{"compound": "KAsS2", "space_group": "R-3", "method": "ML-HSE06", "formation energy [eV per atom]": -0.69}